- Sr4Nb2Ga8WO22 (P-1): ML-r2SCAN refractive index n 2.00
- Sc3SiN4F (R3): ML-r2SCAN refractive index n 2.47
- Sr3GeO5 (P4/ncc): ML-HSE06 refractive index n 1.79
- SrCdAu2F10 (P-1): ML-HSE06 refractive index n 1.589
- GeVOF5 (Pbcm): ML-r2SCAN refractive index n 1.598
- Ni2SiTe4 (Fd-3m): ML-HSE06 refractive index n 4.03
- Sr3Cr2SnBr9 (Imm2): ML-HSE06 refractive index n 2.01
- AgSbCl2 (R-3m): ML-HSEsol, of the electrons alone, at long wavelengths refractive index n 2.39
- Na2HfNbSi2O8(PO4) (Cc): ML-PBE0, of the electrons alone, at long wavelengths refractive index n 1.69
- ZnCr2GeO6 (P-1): ML-r2SCAN, of the electrons alone, at long wavelengths refractive index n 2.18
- rhombohedral GaF3: ML-HSE06 refractive index n 1.469
- Mg2NbTiO6 (R3): ML-r2SCAN+U and HSE06 refractive index n 2.17